Neural-network predictions (not calculations).

Calculations on CaCl18K2Ta6 in R-3 with ML-r²SCAN yield a me* of 16.9 m_e.
With ML-r2SCAN+U+rVV10, we obtain for Cl5KPu in C2/c a me* of 20.7 m_e.
Calculations on B6Ca6MnO18Sc in P-1 with ML-r2SCAN+U yield a me* of 15.8 m_e.
With ML-r2SCAN+rVV10, we obtain for CsInO2 in I-42d a me* of 0.35 m_e.
With ML-r2SCAN+rVV10, we obtain for CeCsMgS3 in Cmcm a me* of 9.5 m_e.
Calculations on LiTl2AgS4 in I-4 with ML-r²SCAN yield a me* of 0.162 m_e.
With ML-r²SCAN, we obtain for Al3Cs3OSSe4 in P-1 a me* of 0.36 m_e.
Calculations on Ag2RhS6V2 in P-1 with ML-r²SCAN yield a me* of 4.1 m_e.
Calculations on yttrium tungstate in C2/c with ML-r²SCAN yield a me* of 3.1 m_e.
Calculations on Bi4RbSbSe8 in Pm with ML-r2SCAN+rVV10 yield a me* of 0.28 m_e.
With ML-r2SCAN+rVV10, we obtain for BiCdI2 in P-3m1 a me* of 0.253 m_e.
With ML-r²SCAN, we obtain for AsGaSi4 in P6_3mc a me* of 0.34 m_e.
With ML-r²SCAN, we obtain for Ba2F2S3Zn in Pnma a me* of 1.36 m_e.
Calculations on neodymium digermanate in P4/mbm with ML-r²SCAN yield a me* of 0.42 m_e.
With ML-r²SCAN, we obtain for Se5Sr3Zr in P2_1/c a me* of 1.04 m_e.
Calculations on CdNa4P2 in R-3m with ML-r2SCAN+rVV10 yield a me* of 0.258 m_e.
Calculations on yttrium orthotantalate in P2_1/c with ML-r²SCAN yield a me* of 1.07 m_e.
With ML-r²SCAN, we obtain for FHfNaS2 in P2_1/m a me* of 0.73 m_e.
With ML-r2SCAN+U+rVV10, we obtain for TiPO3F·2H2O in P-1 a me* of 11.2 m_e.
With ML-r2SCAN+U+rVV10, we obtain for Ba3O9VZr2 in C2/m a me* of 1.27 m_e.
With ML-r2SCAN+rVV10, we obtain for CdSn2F6·6H2O in P-1 a me* of 1.39 m_e.
Calculations on AuInSe2 in Fdd2 with ML-r2SCAN+rVV10 yield a me* of 0.34 m_e.
With ML-r2SCAN+rVV10, we obtain for LiLaBr4 in P2/m a me* of 2.8 m_e.
Calculations on Nd4O15PtSr4Zn3 in P6_3mc with ML-r²SCAN yield a me* of 4.3 m_e.
With ML-r²SCAN, we obtain for AgKPuS3 in Cmcm a me* of 7.5 m_e.
With ML-r2SCAN+rVV10, we obtain for ClLaLiO5TiY in P4/nmm a me* of 1.32 m_e.
Calculations on lithium chlorosulfate in R-3m with ML-r²SCAN yield a me* of 1.31 m_e.
With ML-r²SCAN, we obtain for C2MgO8Sr3 in P-3m1 a me* of 0.71 m_e.
Calculations on Ba2Cu3O6Sc in P4/mmm with ML-r²SCAN yield a me* of 1.03 m_e.
With ML-r²SCAN, we obtain for LiBeN in P21/c a me* of 0.57 m_e.
With ML-r2SCAN+rVV10, we obtain for BiBr4Te2 in P-1 a me* of 1.90 m_e.
Calculations on Ca3Mg2O25Ti10 in P-3c1 with ML-r²SCAN yield a me* of 6.2 m_e.